These notes report only estimates from a machine-learned model of what the named methods would give, not calculations or measurements. Some random noise has been added.

With ML-HSE06, the neutral-interstitial binding energy for interstitial Cl added to a monovacancy with two N substituted in its first shell in Ge is 3.6 eV.
If ML-HSE06 is used for the complex formed when an interstitial Ta atom joins a cluster of one Bi substituted next to a vacancy in silicon, the resulting interstitial binding energy (relative to the existing neutral cluster and a distant neutral interstitial, positive if bound) is about 2.68 eV.
The entry for interstitial vanadium and a single Pd atom replacing Si in adjacent positions in the SiGe lattice records the ML-HSE06 pairing energy (isolated neutral defects minus neutral pair, positive if bound) as 1.8 eV.
When the nearest-neighbour pair of Y at a site normally held by Ge and an interstitial H atom in SiGe (F-43m) is treated with ML-HSE06, the neutral binding energy (referenced to the two isolated neutral defects, positive if pairing is favoured) is 2.6 eV.
The pair dissociation energy (energy needed to split the neutral pair into isolated neutral defects) that ML-HSE06 assigns to the 1NN complex of Sr occupying one Si site with the Cr interstitial in silicon is 2.1 eV.
The ML-HSE06 data give the trap binding energy (last interstitial only, all species neutral, positive if trapped) for the Co_i defect bound to a dopant-vacancy complex of composition Al2V in Si as about 2.3 eV.
Question: For a dopant-vacancy complex of composition Ga2BiV in Ge, what is the overall cluster binding energy (all species neutral, positive when more stable than the fully separated parts) in ML-HSE06? Answer: about 2.99 eV.
The predicted incremental binding energy (separate cluster and interstitial minus the combined complex, all neutral) for the complex formed when the H_i defect joins the Ga4V cluster in Si, using ML-HSE06, is 1.8 eV.
ML-HSE06 predicts the neutral-pair binding energy (positive when the pair is more stable than its separate neutral parts) for the first-neighbour pair formed by an interstitial Pt atom and Ti occupying one Ge site in germanium to be 2.27 eV.
For the overall binding energy for a cluster of one Zn and two Se substituted next to a vacancy in Ge (remark: all defects neutral), the ML-HSE06 value is 5.4 eV.
In the ML-HSE06 description of substitutional Pd on the Ge site with O substituting for Ge as its nearest neighbour in SiGe (F-43m), the binding energy (energy released when two neutral defects form a neutral pair) is about 0.89 eV.
The table lists the ML-HSE06 defect-pair binding energy for the W_Ge substitutional defect and the Mg-on-Si substitution side by side in SiGe (F-43m) (remark: all defects neutral) as 0.7 eV.
If you need the sequential binding energy (energy with which the preformed neutral cluster holds one further neutral interstitial) for silicon containing one S atom in an interstitial position attached to the MgV cluster, ML-HSE06 gives 4.2 eV.
With the ML-HSE06 functional, the pair binding energy for the Li interstitial adjacent to substitutional C on the Ge site in germanium (remark: all defects neutral) works out to 0.1 eV.
For the trapping energy (energy released when the neutral cluster binds one more neutral interstitial) for one Cr atom in an interstitial position attached to a single Si4V defect in Ge (Fd-3m), the ML-HSE06 value is about 3.5 eV.
Within ML-HSE06, the defect-pair binding energy for substitutional Pt on the Ge site paired with one vanadium atom in an interstitial position at nearest-neighbour distance in SiGe, ordered as zinc blende (the real alloy is random) (remark: all defects neutral) comes to about 2.1 eV.
